Rough figures, taken from calculations and perturbed at random

approximate HSE06 predicts that the Cl_O-Ga_Al complex in corundum (Al2O3) (remark: some electrons of Ga_Al(-2) may be the host's own) has a binding energy of the pair in charge state -1 of 2.32 eV. approximate HSE06 predicts that titanium in place of one hafnium atom beside substitutional aluminum on the hafnium sublattice in HfZrO4 [Pc] (an ordered alloy) (remark: Al_Hf–Ti_Hf can rearrange into a lower defect) has a complex binding energy, Al_Hf(-1) + Ti_Hf(-2) → Al_Hf–Ti_Hf(-3) of -0.22 eV. approximate HSE06 gives a complex of In substituting for Ge and S replacing a Ge atom in germanium a binding energy (positive if they attract) (In_Ge(-1) + S_Ge(+1) → In_Ge–S_Ge(0)) of 0.84 eV. approximate hybrid DFT (HSE06) predicts that a fluorine-for-carbon substitution next to a vanadium-for-silicon substitution in 4H-silicon carbide has a binding energy (positive if they attract) (between neutral defects) of 2.55 eV. approximate HSE06 predicts that an extra, interstitial Na atom beside Mg at a Si site in α-quartz SiO2 (remark: the host may rearrange around Mg_Si(0)) has a binding energy of the neutral pair of 6.76 eV. approximate HSE06 predicts that the Ti-on-Al substitution as a nearest neighbour of the Hf-on-Al substitution in wurtzite AlN has a binding energy associated with Hf_Al(+1) + Ti_Al(0) → Hf_Al–Ti_Al(+1) of 0.32 eV. approximate HSE06 gives the nearest-neighbour configuration of Ta substituting for Hf and a single Sc atom replacing Hf in monoclinic HfO2 [P21/c] (remark: the host may rearrange around Sc_Hf(+1)) a pair binding energy for a Fermi level at the host's own trapped hole's level of 0.09 eV. approximate HSE06 predicts that a Bi_Si substitution paired with Te at a Si site in Si-I has a binding energy (positive if they attract) (Bi_Si(+1) + Te_Si(0) → Bi_Si–Te_Si(+1)) of 1.07 eV. approximate HSE06 gives a single C atom replacing O with an extra F atom between lattice sites as its nearest neighbour in monoclinic ZrO2 (remark: C_O–F_i(+3) can rearrange into a lower defect; C_O–F_i can rearrange into a lower defect; F_i can rearrange into a lower defect) a binding energy with the Fermi level at mid-gap of 2.71 eV. approximate HSE06 gives the first-neighbour pair formed by the Fe-on-Ga substitution and an extra Be atom between lattice sites in hexagonal GaN a binding energy (positive if they attract) (between neutral defects) of 2.45 eV.